Compound & Symmetry & Functional & Estimated E_gap [eV] \\
\hline
Ca3Zn8Ga3 & Immm & ML-HSE & 0.0 \\